## V3Al2 (C2/m, #12)
ML-r2SCAN results
bulk modulus: 125 GPa

## Dy3Ag3Sb4 (I-43d, #220), at 300 K
ML-r2SCAN+rVV10 results
isotopically pure lattice thermal conductivity: 1.2 W/(m K)

## YLa3S6 (P2_1/m, #11), (10-2) slab
ML-r2SCAN results
surface energy: 0.6 J/m²

## Cu(001) on YF3(001) (β-YF3 structure)
ML-r2SCAN+rVV10 with HSE06 band edges results
electron barrier: 4.2 eV